* TaSi2 contact on 3C-SiC (100): ML-r²SCAN with HSE06 band edges (remark: this method failed a lab check) n-SBH 0.42 eV
* β-In0.25Al0.75GaO3/β-AlGaO3 heterojunction on β-Al0.75In0.5Ga0.75O3(−201): an ML model of a dielectric-dependent hybrid with spin–orbit coupling (remark: this method failed a lab check) valence band step from β-AlGaO3 to β-Al0.75In0.25GaO3 0.19 eV